# Estimates from a network trained on simulations for real and hypothetical materials

formula  symmetry  case  functional  remark  acceptor ionization energy (-1/0) [eV]
CeVO4 (cerium vanadate)  #60  vanadium-on-Ce antisite defect  ML-DD-RSH-CAM  further charges may be stable  2.61
Na2InAlTe4  #82  Te monovacancy  ML-r2SCAN+rVV10 with HSE06 band edges  further charges may be stable  1.99
Zn2Si2AsP3  #5  Li at the Zn position  ML-DD-RSH-CAM  further charges may be stable  0.02
RbSrNbO4  #19  vanadium at the Nb position  ML-HSE06  further charges may be stable  4.41
PtAs2 (platinum diarsenide)  #205  O at the As position  ML-r2SCAN with HSE06 band edges  further charges may be stable  0.51
KS2O3 (potassium tetrathionate)  #9  As at the O position  ML-HSE06  further charges may be stable  2.63
Sc2S3 (scandium(III) sulfide)  #70  Te at the S position  ML-r2SCAN+rVV10 with HSE06 band edges  further charges may be stable  2.33
Ga2GeSe  I-42d  Te on Ge's site  ML-r2SCAN with HSE06 band edges  further charges may be stable  1.52
SrGe2O2P2  #161  P monovacancy  ML-DD-RSH-CAM  further charges may be stable  1.72
Ca3Zr2O7  #63  In at the Zr position  ML-r2SCAN with HSE06 band edges  further charges may be stable  1.08
LiCaP  P-6m2  Ir on Ca's site  ML-HSE06  further charges may be stable  0.85
InPO4 (indium phosphate)  #63  F at the O position  ML-HSE06  further charges may be stable  4.07
BN (boron nitride)  #194  Si at the N position  ML-r²SCAN  further charges may be stable  2.84
ZnSnO3  R3c  B on Sn's site  ML-r2SCAN with HSE06 band edges  further charges may be stable  1.25
Sr2HoNbO6  P21/c  O vacancy  ML-DD-RSH-CAM  further charges may be stable; 4f levels left out  5.58
ZnP2 (zinc diphosphide)  #14  P monovacancy  ML-DD-RSH-CAM  further charges may be stable  1.02